Ti9Mo4B (space group P63/mmc, #194) by ML-r²SCAN+rVV10 -> incompressibility 163 GPa
Y2Cu3Zn5 (space group P-4m2, #115) by ML-DFT (r2SCAN) -> predicted bandgap 0.00 eV
CoPtSe4 (space group P2/m, #10) by ML-DFT (r2SCAN) -> unscreened plasma frequency 3.63 eV
VIr3/GaP (001) interface by ML-DFT (r2SCAN) -> interfacial energy γ 0.98 J m⁻²
α-cristobalite-type SiO2 (001) with an Ag (001) overlayer by ML-r²SCAN+rVV10 (remark: this method failed a lab check) -> work of separation (WoS) 1.30 J m⁻²
AgCuAl2Se4 (space group I-42m, #121) by ML-DFT (r2SCAN) -> shear modulus 23.2 GPa
melt-quenched amorphous zirconium hafnium aluminum oxynitride (Hf/(Zr+Hf+Al) = 0.32, Al/(Zr+Hf+Al) = 0.27, N/(N+O) = 0.05) by ML-r²SCAN+rVV10 (remark: a learned potential made the glass) -> energy of formation ΔEf -3.46 eV per atom
SO (sulfur monoxide) (space group P21, #4) by ML-hybrid DFT (HSE06) -> ΔEf -0.65 eV per atom